Surrogate-model predictions

According to ML-HSE, interstitial Cu next to interstitial N in monoclinic HfO2 in P21/c has a pair binding energy (positive if bound) for (Cu$_{i}$-N$_{i}$)$^{-2}$ from Cu$_{i}^{+1}$ + N$_{i}^{-3}$ of 1.44 eV.

According to estimated HSE, K on Ti's site next to interstitial F in rutile TiO2 in P42/mnm has a pair binding energy (positive if bound) for neutral pair from neutral constituents of 1.13 eV.

At the estimated HSE level, a pair made of a Si vacancy and the Cr interstitial in zinc-blende Si$_{0.5}$Ge$_{0.5}$ (chemically ordered alloy) shows a pair binding energy (positive if bound) for Fermi level at the conduction band minimum of 2.2 eV.

According to ML-HSE, a pair made of Ga-site Al and O-site P in InGaZnO$_{4}$ (indium gallium zinc oxide) in P2/m, monoclinic (chemically ordered alloy) has a pair binding energy (positive if bound) for Fermi level at the valence band maximum of 0.16 eV.

At the estimated HSE level, N on C's site next to S on C's site in 3C-SiC in F-43m shows a pair binding energy (positive if bound) for (N$_{C}$-S$_{C}$)$^{+3}$ from N$_{C}^{+1}$ + S$_{C}^{+2}$ of -0.94 eV.

At the ML-HSE level, a pair made of Si-site Sc and a Si-on-O antisite defect in alpha-quartz silicon dioxide shows a pair binding energy (positive if bound) for (Sc$_{Si}$-Si$_{O}$)$^{+1}$ from Sc$_{Si}^{-1}$ + Si$_{O}^{+2}$ of 4.2 eV.

According to ML-HSE, Ca on Al's site next to Lu on Al's site in wurtzite AlN in P63mc has a pair binding energy (positive if bound) for Fermi level at the conduction band minimum of -0.07 eV.

According to ML-estimated HSE, I on O's site next to P on O's site in β-Ga2O3 in C2/m has a pair binding energy (positive if bound) for neutral pair from neutral constituents of 2.19 eV.